These calculated values have been blurred a little, so none is exact

Within approximate HSE06, substitutional Ga on the Ge site and Ga on the Ge sublattice on neighbouring sites in rutile GeO2 (P42/mnm) is found to have a defect-pair binding energy for Ga_Ge(-1) + Ga_Ge(0) → Ga_Ge–Ga_Ge(-1) of 0.29 eV.